Estimates for ideal, clean interfaces

With ML-predicted r²SCAN+rVV10, we obtain for R3m Sb2TeSe2(0001) on Fm-3m KI(110) a work per unit area to separate the interface into two free surfaces of 0.22 J/m^2.
Calculations on P63/mmc Cr2AlC(0001) on P63/mcm Ta5N6(0001) with ML-predicted r²SCAN+rVV10 yield a work per unit area to separate the interface into two free surfaces of 2.78 J/m^2.